compound & symmetry & theory & n⊥c (λ = 589 nm) \\
\hline
K3NaVCl6 & R-3c & ML-r2SCAN+U+rVV10 shifted to the HSE06 gap & 1.65 \\
LaAgOTe & #129 & ML-r2SCAN shifted to the HSE06 gap with spin–orbit coupling & 3.07 \\
RbYMgBr6 & P-31c & ML-r2SCAN+rVV10 shifted to the HSE06 gap & 1.77 \\
LaHI2 & #194 & ML-r2SCAN+rVV10 shifted to the HSE06 gap & 2.33 \\
MnCsP & #129 & ML-r2SCAN+rVV10 shifted to the HSE06 gap & 3.40 \\
AlMnGeTe4 & #82 & ML-r2SCAN+rVV10 shifted to the HSE06 gap & 3.12 \\
CuFe2Br6Cl & #148 & ML-r2SCAN+U+rVV10 shifted to the HSE06 gap & 3.20 \\
V2HgCeO8 & #119 & ML-r2SCAN shifted to the HSE06 gap & 2.31 \\
Nb4Sr5O15 & #165 & ML-r2SCAN shifted to the HSE06 gap & 2.18 \\
LiRhCs2H6 & #164 & ML-r2SCAN shifted to the HSE06 gap & 1.79 \\
MoNbBaO6 & #149 & ML-r2SCAN shifted to the HSE06 gap & 2.33 \\
Al5La9Se21 & #146 & ML-r2SCAN shifted to the HSE06 gap & 2.84 \\